Ca5Au3/silicon(001) stack by ML-DFT-r2SCAN → interfacial energy 0.12 J/m²